According to ML-HSE06, MnHfO4 in P42/m has a predicted band gap of 3.27 eV. According to ML-HSE06, Zn₅Cu₄Ta in P4/mmm has a predicted band gap of 0.00 eV. At the ML-HSE06 level, K2RuBr4Cl2 in C2/m shows a predicted band gap of 1.60 eV. At the ML-HSE06 level, Ta₂NiS₆ in C2/m shows a predicted band gap of 0.00 eV.